Surrogate-model predictions

Q: What does ML-r2SCAN+rVV10 give for gadolinium aluminate (001) with a Nb3Au(100) overlayer (remark: this method failed a lab check: work of separation)?
A: The work of interfacial separation is 1.89 J m⁻².

Q: What does ML-r2SCAN+rVV10 give for P4/mmm MnPt(001) on C2/c NdB3O6(10-1) (remark: this method failed a lab check: work of separation)?
A: The work of interfacial separation is 1.09 J m⁻².